- triclinic SiOCl₂ (space group P1̄, no. 2): ML-HSE06 estimated band gap Eg 7.20 eV
- orthorhombic KLiPbO₃ (space group Cmc2₁, no. 36): ML-HSE06 estimated band gap Eg 2.63 eV
- orthorhombic TlV₂SbO₈ (space group Pnma, no. 62): ML-HSE06 estimated band gap Eg 4.13 eV
- monoclinic La₂SbNbO₈ (space group C2, no. 5): ML-HSE06 estimated band gap Eg 4.68 eV
- orthorhombic LiRaYO₃ (space group Cmcm, no. 63): ML-HSE06 estimated band gap Eg 4.67 eV
- triclinic Na₄Si₄TcRu₃O₂₀ (space group P1̄, no. 2): ML-HSE06 estimated band gap Eg 1.10 eV
- triclinic Tl₆Hg₃Ge₉Se₂₆ (space group P1, no. 1): ML-HSE06 with spin-orbit coupling estimated band gap Eg 1.68 eV
- BaTb2Se4 (space group Pnma): ML-HSE06 (remark: 4f levels left out) estimated band gap Eg 2.12 eV
- trigonal RbCa₂Nb₂O₇ (space group P3m1, no. 156): ML-HSE06 estimated band gap Eg 0.00 eV
- monoclinic FrSc₅Te₈ (space group C2/m, no. 12): ML-HSE06 estimated band gap Eg 1.01 eV
- orthorhombic ZnGaAsTe (space group Pmn2₁, no. 31): ML-DD-RSH-CAM with spin-orbit coupling estimated band gap Eg 1.56 eV
- triclinic UTl₄CoSe₆ (space group P1̄, no. 2): ML-HSE06 estimated band gap Eg 1.05 eV
- CdBO2(OH) (space group P21/c): ML-DD-r²SCANH with spin-orbit coupling estimated band gap Eg 6.28 eV
- monoclinic Gd₂Ta₂O₇Cl₂ (space group C2/m, no. 12): ML-evGW0 estimated band gap Eg 5.68 eV
- tetragonal (XeF₂)(ClF₅) (space group I4/m, no. 87): ML-HSE06 estimated band gap Eg 4.80 eV
- monoclinic Sr₆Zn₂N (space group P2₁/c, no. 14): ML-HSE06 estimated band gap Eg 0.00 eV
- KBa2Ta3O10 (space group P4/mmm): ML-HSE06 estimated band gap Eg 3.33 eV
- orthorhombic CsZnScI₆ (space group Imma, no. 74): ML-HSE06 estimated band gap Eg 2.89 eV
- orthorhombic PbZn₂O₄ (space group Imma, no. 74): ML-HSE06 estimated band gap Eg 1.53 eV
- monoclinic Mo₂P₂O₇ (space group C2/c, no. 15): ML-PBE0 estimated band gap Eg 4.39 eV
- aubertite (CuAl(SO₄)₂Cl·14H₂O): ML-HSE06 estimated band gap Eg 4.43 eV
- triclinic AgMn₂I₆Cl₂ (space group P1̄, no. 2): ML-HSE06 estimated band gap Eg 0.00 eV
- NaCuMgS2 (space group P2/c): ML-HSE06 estimated band gap Eg 3.18 eV
- hexagonal AlTe (space group P6₃/mmc, no. 194): ML-HSE06 estimated band gap Eg 1.38 eV